Estimates for ideal, clean interfaces

When cubic RbF (100) deposited on tetragonal Ba2HfS4 (001) is calculated with estimated r2SCAN+rVV10, the work of interfacial separation is 0.37 J/m².
When C2/m As2Te3(201) on Fm-3m Li2Se(110) is calculated with estimated r2SCAN+rVV10, the work of interfacial separation is 0.29 J/m².
We ran estimated r2SCAN+rVV10 on tetragonal MoSi2 (001) deposited on tetragonal TiAlN2 (001) [rock salt (100)] and found that its work of interfacial separation is 2.33 J/m².
When Fm-3m Rh(100) on Fm-3m YP(100) is calculated with estimated r2SCAN+rVV10, the work of interfacial separation is 3.23 J/m².
We ran estimated r2SCAN+rVV10 on F-43m CdTe(110) on Fm-3m Rb2Se(110) and found that its work of interfacial separation is 0.49 J/m².
When Pnma Cr3C2(001) on P6/mmm ZrB2(0001) is calculated with estimated r2SCAN+rVV10, the work of interfacial separation is 5.5 J/m².
We ran estimated r2SCAN+rVV10 on P42/n Zr3Si(100) on Pm-3m TmAu(100) and found that its work of interfacial separation is 3.15 J/m².
We ran estimated r2SCAN+rVV10 on Ce(111) on Pt-ended PtCoO2(0001) (delafossite structure) (remark: this method has passed no lab check, and failed one on pairs that react) and found that its work of separation (WoS) is 5.64 J/m².
When fcc Co (110) deposited on tetragonal ZnSiAs2 (110) is calculated with estimated r2SCAN+rVV10 (remark: this method failed a lab check: work of separation), the work of interfacial separation is 2.52 J/m².
When rhombohedral Pd20Te7 (11-20) deposited on hexagonal Ti (0001) is calculated with estimated r2SCAN+rVV10, the work of interfacial separation is 4.14 J/m².
When cubic GaSb (110) deposited on rhombohedral Ba2BiSbO6 (11-20) is calculated with estimated r2SCAN+rVV10, the work of interfacial separation is 0.91 J/m².
When bcc Li (111) deposited on orthorhombic MgTi2O5 (001) is calculated with estimated r2SCAN+rVV10 (remark: this method failed a lab check: work of separation), the work of interfacial separation is 1.91 J/m².
When Co (0001) bonded to B-ended aluminium diboride-structured TiB2 (0001) is calculated with estimated r2SCAN+rVV10 (remark: this method has passed no lab check, and failed one on pairs that react), the work of separation (WoS) is 5.17 J/m².
When cubic Ca3SnO (110) deposited on monoclinic LaVO4 (010) is calculated with estimated r2SCAN+rVV10, the work of interfacial separation is 1.09 J/m².
We ran estimated r2SCAN+rVV10 on body-centered tetragonal In (001) deposited on orthorhombic TiGe2 (111) and found that its work of interfacial separation is 1.19 J/m².
When Zr (0001) bonded to CuAl2-structured Ni2B (101) is calculated with estimated r2SCAN+rVV10 (remark: this method has passed no lab check, and failed one on pairs that react), the work of separation (WoS) is 4.71 J/m².
When tetragonal MnGa (001) deposited on fluorite CaF2 (110) is calculated with estimated r2SCAN+rVV10 (remark: this method failed a lab check: work of separation), the work of interfacial separation is 0.73 J/m².
We ran estimated r2SCAN+rVV10 on R-3m Bi(0001) on F-43m AlAs(111)A (remark: this method failed a lab check: work of separation) and found that its work of interfacial separation is 0.63 J/m².
We ran estimated r2SCAN+rVV10 on Cr (110) bonded to B-ended aluminium diboride-structured NbB2 (0001) (remark: this method has passed no lab check, and failed one on pairs that react) and found that its work of separation (WoS) is 4.87 J/m².
When P63/mmc Ti(0001) on I41md TaP(103) is calculated with estimated r2SCAN+rVV10, the work of interfacial separation is 4.31 J/m².
We ran estimated r2SCAN+rVV10 on L12 Ni3Si (100) deposited on tetragonal Mo2B (001) and found that its work of interfacial separation is 5.81 J/m².
We ran estimated r2SCAN+rVV10 on P3121 Te(10-10) on Fm-3m MgS(100) and found that its work of interfacial separation is 0.3 J/m².
We ran estimated r2SCAN+rVV10 on hexagonal TaSi2 (0001) deposited on hexagonal Ta2GaC (0001) and found that its work of interfacial separation is 5.19 J/m².
When orthorhombic FeSe2 (010) deposited on tetragonal Sm2O2Te (103) is calculated with estimated r2SCAN+rVV10, the work of interfacial separation is 0.69 J/m².